Output of a DFT surrogate (not first-principles results)

[ML-r²SCAN+rVV10] melt-quenched amorphous GeO2–B2O3–TiO2 (77.6 mol% GeO2, 17.6 mol% B2O3, 4.7 mol% TiO2) (remark: a learned potential made the glass): density = 3.19 g/cm³